# Approximate values from a learned model

We ran ML-r2SCAN on Ba2Cu2NbS5 (C2/m) and found that its highest zone-centre LO frequency is 373 cm^-1.
When trigonal LaAsO₄ (P3₁21, trigonal) is calculated with ML-r2SCAN, the highest zone-centre LO frequency is 900 cm^-1.
We ran ML-r2SCAN on PbAl2O4 (Ama2) and found that its highest zone-centre LO frequency is 961 cm^-1.
We ran ML-r²SCAN+rVV10 on hexagonal Cs₆Tl₂Si₆Se₅S₁₅ (P-62m, hexagonal) and found that its highest zone-centre LO frequency is 598 cm^-1.
We ran ML-r²SCAN+U on monoclinic HfTi₃Mn₈O₂₄ (Cm, monoclinic) and found that its highest zone-centre LO frequency is 806 cm^-1.
We ran ML-r2SCAN on Cd2CoCr3S8 (R-3m) and found that its highest zone-centre LO frequency is 381 cm^-1.
When cubic LiCdP (F-43m, cubic) is calculated with ML-r2SCAN, the highest zone-centre LO frequency is 350 cm^-1.
When monoclinic CsKFe₂I₈ (C2/m, monoclinic) is calculated with ML-r²SCAN+U+rVV10, the highest zone-centre LO frequency is 252 cm^-1.
When K2CS3 (C2/c) is calculated with ML-r2SCAN, the highest zone-centre LO frequency is 1015 cm^-1.
When BaBiO2I (F-43m) is calculated with ML-r2SCAN, the highest zone-centre LO frequency is 523 cm^-1.
We ran ML-r2SCAN on triclinic Na₂Cu₂Te₄O₁₁ (P-1, triclinic) and found that its highest zone-centre LO frequency is 788 cm^-1.
When monoclinic ordered Mg₀.₅Cd₀.₅O (Cm, monoclinic) is calculated with ML-r2SCAN, the highest zone-centre LO frequency is 627 cm^-1.
We ran ML-r²SCAN+U on orthorhombic VO(SO₄) (Pnma, orthorhombic) and found that its highest zone-centre LO frequency is 1317 cm^-1.
When CaAg5SbO6 (P-31c) is calculated with ML-r2SCAN, the highest zone-centre LO frequency is 626 cm^-1.
When Ba2SiSe4 (P21/m) is calculated with ML-r²SCAN+rVV10, the highest zone-centre LO frequency is 444 cm^-1.
When NaSN2F (P21/m) is calculated with ML-r2SCAN, the highest zone-centre LO frequency is 1630 cm^-1.
When Ba2Cd8Se5O5 (Cm) is calculated with ML-r²SCAN+rVV10, the highest zone-centre LO frequency is 517 cm^-1.
When orthorhombic Cs₃GaO₂ (Pnma, orthorhombic) is calculated with ML-r2SCAN, the highest zone-centre LO frequency is 616 cm^-1.
When tetragonal ScIn(PO₄)₂ (I-4m2, tetragonal) is calculated with ML-r2SCAN, the highest zone-centre LO frequency is 1200 cm^-1.
When monoclinic Sr₃MgTiO₆ (C2/c, monoclinic) is calculated with ML-r²SCAN+U, the highest zone-centre LO frequency is 683 cm^-1.
We ran ML-r²SCAN+rVV10 on orthorhombic Cs₂Rb₃Ho₄Ag₃S₁₀ (Cmcm, orthorhombic) and found that its highest zone-centre LO frequency is 316 cm^-1.
We ran ML-r2SCAN on trigonal AlGeO₃ (P-31m, trigonal) and found that its highest zone-centre LO frequency is 863 cm^-1.
We ran ML-r²SCAN+U on tetragonal InRe(NiF₄)F₂ (I-4, tetragonal) and found that its highest zone-centre LO frequency is 562 cm^-1.
We ran ML-r2SCAN on orthorhombic Li₄TaN₃ (Ibca, orthorhombic) and found that its highest zone-centre LO frequency is 859 cm^-1.
When triclinic La₃Gd₃Mn₂B₂S₁₄ (P-1, triclinic) is calculated with ML-r2SCAN, the highest zone-centre LO frequency is 762 cm^-1.
When orthorhombic H₂₅C₂₄S₅N₁₆ (Cmm2, orthorhombic) is calculated with ML-r²SCAN+rVV10, the highest zone-centre LO frequency is 3442 cm^-1.
We ran ML-r²SCAN+rVV10 on monoclinic PNO₃ (P2₁/c, monoclinic) and found that its highest zone-centre LO frequency is 1640 cm^-1.
We ran ML-r²SCAN+U on triclinic Mg₂FeTeO₆ (P1, triclinic) and found that its highest zone-centre LO frequency is 730 cm^-1.
We ran ML-r2SCAN on rhombohedral Ca₂GaTaO₆ (R3, rhombohedral) and found that its highest zone-centre LO frequency is 815 cm^-1.
When orthorhombic VOF₃ (Cmcm, orthorhombic) is calculated with ML-r²SCAN+rVV10, the highest zone-centre LO frequency is 1097 cm^-1.
We ran ML-r²SCAN+U on monoclinic LuCoF₆ (C2, monoclinic) and found that its highest zone-centre LO frequency is 637 cm^-1.
When orthorhombic SrBiAgSe₂S (Cmcm, orthorhombic) is calculated with ML-r2SCAN, the highest zone-centre LO frequency is 253 cm^-1.